Surrogate-model predictions

[ML-r2SCAN+rVV10] Sr(111) deposited on YOF(0001) (remark: this method failed a lab check: a work of adhesion's change between two substrates): ideal work of separation = 0.53 J m-2
[ML-r2SCAN+rVV10] BiTi8O7(010)/NaTmS2(10-14) (remark: this method failed a lab check: work of separation): ideal work of separation = 1.11 J m-2
[ML-r2SCAN+rVV10] Ti2C(111)/Cu2GeTe3(101): ideal work of separation = 3.05 J m-2
[ML-r2SCAN+rVV10] Pnma SrZrO3(101) on Pca21 PtGeSe(010): ideal work of separation = 0.69 J m-2
[ML-r2SCAN+rVV10] ScAuSn(110)/SnO2(110): ideal work of separation = 1.92 J m-2
[ML-r2SCAN+rVV10] Pm-3m AuZn(100) on I41md TaAs(103): ideal work of separation = 1.82 J m-2
[ML-r2SCAN+rVV10] Cmcm Pd3Te2(010) on I4/mmm Pt2Si(112): ideal work of separation = 2.32 J m-2
[ML-r2SCAN+rVV10] Zr5Si3(10-10)/Zn(0001): ideal work of separation = 2.95 J m-2
[ML-r2SCAN+rVV10] HfSi2(021)/FeAl6(001): ideal work of separation = 2.53 J m-2
[ML-r2SCAN+rVV10] LaGa2(0001)/Na2Te(111) (remark: this method failed a lab check: work of separation): ideal work of separation = 0.6 J m-2
[ML-r2SCAN+rVV10] P4/nmm AgLaOS(102) on R-3m Ba3Nb2O8(01-12): ideal work of separation = 0.93 J m-2
[ML-r2SCAN+rVV10] Os(0001)/In(101): ideal work of separation = 3.11 J m-2
[ML-r2SCAN+rVV10] Sm2O2S(01-11)/InGaSb2(100) [zincblende (110)]: ideal work of separation = 0.39 J m-2
[ML-r2SCAN+rVV10] Pb(001) deposited on Nb2O5(111) (remark: this method failed a lab check: a work of adhesion's change between two substrates): ideal work of separation = 0.42 J m-2
[ML-r2SCAN+rVV10] P6/mmm YCu5(0001) on Pnnm FeAs2(101) (remark: this method failed a lab check: work of separation): ideal work of separation = 2.8 J m-2
[ML-r2SCAN+rVV10] TaSi2(10-11)/KTbS2(0001) (remark: this method failed a lab check: work of separation): ideal work of separation = 0.42 J m-2